Nb on Zr's site in Ho4Zr3O12 (P1) was studied in ML-r2SCAN with HSE06 band edges (remark: further charges may be stable; 4f levels left out), where its trap level E$_{t}$ − E$_{v}$ (0/+) equals 4.0 eV. Within ML-r2SCAN+rVV10 with HSE06 band edges, Br on Se's site in BiSe2 (C2/m) (remark: further charges may be stable) is found to have a trap level E$_{t}$ − E$_{v}$ (0/+) of 1.1 eV. Within ML-r2SCAN+rVV10 with HSE06 band edges, a vacant O site in monoclinic SbPO$_{2}$Cl$_{6}$ (P2$_{1}$/c) (remark: further charges may be stable) is found to have a trap level E$_{t}$ − E$_{v}$ (0/+) of 1.0 eV. Within ML-hybrid DFT (HSE06), Nb on Ca's site in CaYCuTeSe2 (Cmcm) (remark: further charges may be stable) is found to have a trap level E$_{t}$ − E$_{v}$ (0/+) of 0.4 eV. Within ML-hybrid DFT (HSE06), a substitutional Y impurity at the Bi site in hexagonal Ti$_{3}$Bi$_{2}$O$_{9}$ (P6$_{3}$/m) (remark: further charges may be stable) is found to have a trap level E$_{t}$ − E$_{v}$ (0/+) of 0.5 eV. Sb on Ge's site in Ge (Fd-3m) was studied in ML-hybrid DFT (HSE06) (remark: further charges may be stable), where its trap level E$_{t}$ − E$_{v}$ (0/+) equals 0.9 eV. Within ML-r2SCAN with HSE06 band edges, a vacant Ir site in monoclinic IrLaBaH$_{6}$Te (P2/m) (remark: further charges may be stable) is found to have a trap level E$_{t}$ − E$_{v}$ (0/+) of 1.5 eV. Within ML-DD-RSH-CAM, a substitutional Cl impurity at the S site in rhombohedral PtS$_{2}$ (R$\bar{3}$m) (remark: further charges may be stable) is found to have a trap level E$_{t}$ − E$_{v}$ (0/+) of 1.2 eV. A vacant F site in monoclinic SeF$_{6}$ (C2/m) was studied in ML-DD-RSH-CAM (remark: further charges may be stable), where its trap level E$_{t}$ − E$_{v}$ (0/+) equals 6.2 eV. V on Te's site in V2Te2O9 (P21/c) was studied in ML-r2SCAN with HSE06 band edges (remark: further charges may be stable), where its trap level E$_{t}$ − E$_{v}$ (0/+) equals 1.9 eV. Within ML-r2SCAN with HSE06 band edges, Cl on O's site in Rb2Bi2(SeO3)3F2 (Cm) (remark: further charges may be stable) is found to have a trap level E$_{t}$ − E$_{v}$ (0/+) of 2.1 eV. Within ML-DD-RSH-CAM, a substitutional F impurity at the S site in orthorhombic VCu$_{2}$RbS$_{4}$ (Ama2) (remark: further charges may be stable) is found to have a trap level E$_{t}$ − E$_{v}$ (0/+) of 0.6 eV. Within ML-r2SCAN with HSE06 band edges, a vacant O site in rhombohedral ScY$_{3}$O$_{6}$ (R$\bar{3}$) (remark: further charges may be stable) is found to have a trap level E$_{t}$ − E$_{v}$ (0/+) of 4.2 eV. A substitutional Cl impurity at the O site in trigonal GaInAg$_{2}$O$_{4}$ (P$\bar{3}$m1) was studied in ML-r2SCAN with HSE06 band edges (remark: further charges may be stable), where its trap level E$_{t}$ − E$_{v}$ (0/+) equals 1.7 eV. A native Sc interstitial in monoclinic TaScO$_{4}$ (P2/c) was studied in ML-hybrid DFT (HSE06) (remark: further charges may be stable), where its trap level E$_{t}$ − E$_{v}$ (0/+) equals 5.0 eV. Within ML-hybrid DFT (HSE06), a substitutional Ir impurity at the O site in rhombohedral Ga$_{2}$Mg$_{3}$Ca$_{3}$B$_{6}$O$_{18}$ (R3) (remark: further charges may be stable) is found to have a trap level E$_{t}$ − E$_{v}$ (0/+) of 2.8 eV. A vacant Si site in tetragonal ZrSiO$_{4}$ (I4$_{1}$/a) was studied in ML-r2SCAN with HSE06 band edges (remark: further charges may be stable), where its trap level E$_{t}$ − E$_{v}$ (0/+) equals 1.7 eV. Zn on Li's site in Li5ReO6 (C2/m) was studied in ML-r2SCAN with HSE06 band edges (remark: further charges may be stable), where its trap level E$_{t}$ − E$_{v}$ (0/+) equals 2.8 eV. Within ML-DD-RSH-CAM, a vacant Cl site in rhombohedral Ag$_{3}$ClSeO$_{3}$ (R3c) (remark: further charges may be stable) is found to have a trap level E$_{t}$ − E$_{v}$ (0/+) of 2.6 eV. A substitutional Sn impurity at the P site in tetragonal CsP$_{2}$ (P4$_{3}$2$_{1}$2) was studied in ML-hybrid DFT (HSE06) (remark: further charges may be stable), where its trap level E$_{t}$ − E$_{v}$ (0/+) equals 0.4 eV. Within ML-hybrid DFT (HSE06), F on O's site in ZnC2O4 (P21/c) (remark: further charges may be stable) is found to have a trap level E$_{t}$ − E$_{v}$ (0/+) of 3.3 eV. A substitutional Ni impurity at the H site in trigonal BaTeH$_{2}$S$_{3}$ (P3) was studied in ML-r2SCAN+rVV10 with HSE06 band edges (remark: further charges may be stable), where its trap level E$_{t}$ − E$_{v}$ (0/+) equals 0.6 eV. A substitutional Br impurity at the Se site in cubic RhSbSe (P2$_{1}$3) was studied in ML-hybrid DFT (HSE06) (remark: further charges may be stable), where its trap level E$_{t}$ − E$_{v}$ (0/+) equals 1.1 eV. Li at an interstitial site in rhombohedral GaCuO$_{2}$ (R$\bar{3}$m) was studied in ML-DD-RSH-CAM (remark: further charges may be stable), where its trap level E$_{t}$ − E$_{v}$ (0/+) equals 3.2 eV. A substitutional Ge impurity at the O site in orthorhombic SnCO$_{3}$ (Pnma) was studied in ML-hybrid DFT (HSE06) (remark: further charges may be stable), where its trap level E$_{t}$ − E$_{v}$ (0/+) equals 1.6 eV. Within ML-hybrid DFT (HSE06), a native As interstitial in tetragonal Cu$_{2}$ThAs$_{2}$ (I422) (remark: further charges may be stable) is found to have a trap level E$_{t}$ − E$_{v}$ (0/+) of 0.4 eV. Within ML-hybrid DFT (HSE06), a substitutional N impurity at the Si site in monoclinic Sr$_{2}$SiSe$_{4}$ (P2$_{1}$/m) (remark: further charges may be stable) is found to have a trap level E$_{t}$ − E$_{v}$ (0/+) of 1.1 eV. A vacant O site in trigonal W$_{2}$HfO$_{8}$ (P$\bar{3}$1c) was studied in ML-DD-RSH-CAM (remark: further charges may be stable), where its trap level E$_{t}$ − E$_{v}$ (0/+) equals 5.0 eV. Within ML-r2SCAN with HSE06 band edges, a native Mo interstitial in wurtzite-derived MoZn$_{3}$N$_{4}$ (remark: further charges may be stable) is found to have a trap level E$_{t}$ − E$_{v}$ (0/+) of 2.6 eV. Within ML-hybrid DFT (HSE06), N vacancy in NH4In4I5 (P-4) (remark: further charges may be stable) is found to have a trap level E$_{t}$ − E$_{v}$ (0/+) of 1.1 eV. Within ML-hybrid DFT (HSE06), antisite Cd on the Ag sublattice in tetragonal CdAg$_{2}$SiSe$_{4}$ (I$\bar{4}$) (remark: further charges may be stable) is found to have a trap level E$_{t}$ − E$_{v}$ (0/+) of 1.7 eV. A substitutional W impurity at the Ta site in trigonal Ta$_{2}$MgBa$_{3}$O$_{9}$ (P$\bar{3}$m1) was studied in ML-hybrid DFT (HSE06) (remark: further charges may be stable), where its trap level E$_{t}$ − E$_{v}$ (0/+) equals 3.6 eV.